Ni₈SnAsPd₇ [P312] | ML-DFT-r2SCAN | spin polarization ratio at the Fermi energy (absolute value) 53 %
Zr₃Sc₃Zn₃Sn₂Pd₁₄Pt₃ [C2/m] | ML-DFT-r2SCAN | maximum Drude plasma frequency 3.8 eV
P3221 SiO2(01-11) on I-42d ZnGeP2(110) | ML-r²SCAN+rVV10 | minimum distance across the interface d_min 1.7 Å
AuAgSn4 [C2/m] | ML-DFT-r2SCAN | Debye temperature θ_D 143 K
Mg₂Pt₃Zn [P-3m1] | ML-DFT-r2SCAN | visible light transmission (VLT) through a 10 nm film 31 %
Fr₂NbOCl₅ [I4mm] | ML-r²SCAN+rVV10 shifted to the HSE06 gap | photovoltaic efficiency limit of a 0.5 μm film from direct optical transitions 0 %
Ta₃CuMo₂O₁₂ [P2₁] | ML-DFT-r2SCAN | band strength A of the most intense IR absorption 3275 km/mol
Ca₇LaAg₂Ir [P4/nmm] | ML-r²SCAN+rVV10 | ρλ along the worst axis 41 ×10⁻¹⁶ Ω m²